Neural-network predictions for known or invented materials (not first-principles results):

Crystal, Space group, System, Method, Remark, Result
bilayer SbRuO4, -, -, ML-r2SCAN+rVV10, this method failed a lab check, ideal work of separation 0.48 J/m²
BaMgAl2Si2N6, Pc, (010) surface, ML-r²SCAN, -, ionisation energy 4.1 eV
Hf8O15, P1, "(20-1) surface, from the bulk band edges", ML-r²SCAN, -, ionisation energy 3.8 eV
triclinic Ba₃Sr₃Ga₂B₂O₁₂, P1, -, ML-r²SCAN, -, ΔH_f -2.9 eV/atom
TiPt3 on CdZnTe2(001), -, -, ML-r2SCAN with HSE06 band edges, this method failed a lab check, Schottky barrier to the conduction band 0.9 eV
orthorhombic BeBPd₂Ru₉Pt₂, Pmn2₁, -, "ML-r2SCAN, quasi-harmonic to first order", -, average linear CTE at 300 K (r2SCAN) 8 ×10⁻⁶ K⁻¹
orthorhombic MnFe₃O₅, Cmcm, "neutral point defect Va(O), O-rich", ML-r²SCAN, -, ΔE_f 4.0 eV
Rb2Ca2MnNiF10, P4/mmm, -, ML-r2SCAN+U, -, effective mass of holes 17 mₑ
triclinic LaW₂As₅, P1̄, -, ML-r²SCAN, -, rigidity modulus 62 GPa
cation-ordered rock-salt lithium orthoniobate, -, point defect Fe(Li), ML-r2SCAN with HSE06 band edges, further charges may be stable, trap level E_t − E_v (+/0) 4.4 eV
orthorhombic lithium cobalt vanadate, Pnma, -, ML-r2SCAN+U, -, effective mass of holes 7 mₑ
monoclinic K₂TiSi₆O₁₅, Cc, -, ML-r²SCAN, -, effective mass of holes 8 mₑ
monoclinic Pb₃Cd₂O₈, C2/m, -, ML-PBE0, without LO-TO splitting, maximum zone-center phonon frequency (no LO-TO splitting) 596 cm⁻¹
tetragonal MgAsPO₆, P4₂/mnm, -, ML-r²SCAN, -, average linear thermal expansion coefficient at 300 K 6 ×10⁻⁶ K⁻¹
triclinic Fr₂NpSi₇Ir₁₄O₄₆, P1, -, ML-r²SCAN, -, "isotopically pure average lattice thermal conductivity at 300 K (r2SCAN, BTE) 8 W/mK"
Mo₂B/ZnS(001) Schottky junction, -, -, ML-r²SCAN, -, energy per unit interface area 1.6 J/m²
β-Al₀.₂₅In₀.₂₅Ga₁.₅O₃/β-(Al₀.₃₇₅Ga₀.₆₂₅)₂O₃ heterostructure grown on β-Al₀.₇₅In₀.₂₅GaO₃(001), -, -, an ML model of a dielectric-dependent hybrid + spin-orbit coupling, this method failed a lab check, conduction band offset (β-Al₀.₇₅Ga₁.₂₅O₃ relative to β-Al₀.₂₅In₀.₂₅Ga₁.₅O₃) 0.6 eV
rhombohedral ZrAu₈C₇, R3̄m, "gold vacancy (Va(Au)) diffusion, path: the easiest", ML-r2SCAN on a learned potential's paths, -, activation barrier for hopping 0.7 eV
monoclinic La₂BiMgO₅Cl, P2₁/c, -, ML-HSE06, -, estimated E_gap 4.1 eV
tetragonal MgTcGe, P4/nmm, -, ML-PBEsol, -, ρ(300 K) 38 μΩ cm
SiGe (Ge fraction 0.96875)/SiGe (Ge fraction 0.53125) heterostructure grown on GaAs(110), -, -, ML-HSE06 + spin-orbit coupling, this method failed a lab check, valence band offset (Si₀.₀₃₁₂₅Ge₀.₉₆₈₇₅ relative to Si₀.₄₆₈₇₅Ge₀.₅₃₁₂₅) 0.3 eV
solid solution of indium in silver at a temperature of 550 K, -, -, ML-r²SCAN, -, free energy of grain boundary segregation -0.1 eV
"crystalline W₃Zr/amorphous HfSiO₄ stack, interfacial oxygen 7 nm⁻²", -, -, ML-r²SCAN, a learned potential made the glass; this method failed a lab check, effective work function (EWF) 4.3 eV
orthorhombic CsNbSb₂As₂, C222₁, temperature: 300, ML-r2SCAN+rVV10, -, "isotopically pure average lattice thermal conductivity at 300 K (r2SCAN, BTE) 1.3 W/mK"